Output of a DFT surrogate for known or invented materials (not calculations)

[ML-HSE] potassium mercury neptunium oxide K4HgNp3O12 (Im-3m): predicted smallest direct gap = 3.2 eV
[ML-HSE] CaPbMgTeO6 (P21): predicted smallest direct gap = 4.3 eV
[ML-r²SCAN+U+rVV10] silver vanadium chloride AgVCl4 (I-4): predicted smallest direct gap = 1.4 eV
[ML-r²SCAN+rVV10] Na2Ge3Cl8 (C2/m): predicted smallest direct gap = 3.4 eV
[ML-r²SCAN+U] Mn3Cu2Ba(PO4)6 (P1): predicted smallest direct gap = 0.7 eV
[ML-r²SCAN+U] Zr2TaO5 (Cc): predicted smallest direct gap = 0.9 eV
[ML-r²SCAN] lanthanum tungsten oxide La2WO6 (I-42m): predicted smallest direct gap = 4.4 eV
[ML-HSE06+D3] Bi2Se2Te (Pnma): predicted smallest direct gap = 1.2 eV
[ML-r²SCAN] KLaMgWO6 (Pc): predicted smallest direct gap = 3.7 eV
[ML-HSE] TaN3H6F2 (C2): predicted smallest direct gap = 4.8 eV
[ML-HSEsol] Rb3TaO4 (Pna21): predicted smallest direct gap = 5.1 eV
[ML-HSE] Ba2SrB6O12 (R-3): predicted smallest direct gap = 6.8 eV